Surrogate-model predictions

estimated r2SCAN+rVV10 gives Fm-3m Au(100) on Fd-3m LuRh2(100) a work per unit area to separate the interface into two free surfaces of 3.65 J m⁻².
estimated r2SCAN+rVV10 predicts that AgTaF6(001) with a V3Ge(100) overlayer (remark: this method failed a lab check: work of separation) has a work per unit area to separate the interface into two free surfaces of 1.46 J m⁻².
estimated r2SCAN+rVV10 gives Pt3Si(11-1) with a Li(110) overlayer a work per unit area to separate the interface into two free surfaces of 2.96 J m⁻².
estimated r2SCAN+rVV10 predicts that Pm-3m ScPd3(110) on P21/c Ba3As14(010) (remark: this method failed a lab check: work of separation) has a work per unit area to separate the interface into two free surfaces of 1.93 J m⁻².
estimated r2SCAN+rVV10 gives Im-3m Mo(110) on P42/mnm IrO2(110) a work per unit area to separate the interface into two free surfaces of 4.37 J m⁻².
estimated r2SCAN+rVV10 predicts that Li3NbO4(110) with a Pa(110) overlayer (remark: this method failed a lab check: work of separation) has a work per unit area to separate the interface into two free surfaces of 2.28 J m⁻².
estimated r2SCAN+rVV10 gives Na(110) with a W2C(111) overlayer a work per unit area to separate the interface into two free surfaces of 1.54 J m⁻².
estimated r2SCAN+rVV10 gives Al(100) with a Rh2P(110) overlayer a work per unit area to separate the interface into two free surfaces of 3.3 J m⁻².
estimated r2SCAN+rVV10 gives ZnSiN2(010) with an YB2(10-11) overlayer (remark: this method failed a lab check: work of separation) a work per unit area to separate the interface into two free surfaces of 2.22 J m⁻².
estimated r2SCAN+rVV10 gives ScRh3(110) with a hexagonal C(0001) overlayer a work per unit area to separate the interface into two free surfaces of 1.17 J m⁻².
estimated r2SCAN+rVV10 gives Ru(0001) on corundum-structured In2O3(11−20) (remark: this method failed a lab check: a work of adhesion's change between two substrates) a reversible work per unit area to separate the interface into two free surfaces of 2.14 J m⁻².
estimated r2SCAN+rVV10 predicts that Al(100) with a Dy(0001) overlayer has a work per unit area to separate the interface into two free surfaces of 2.6 J m⁻².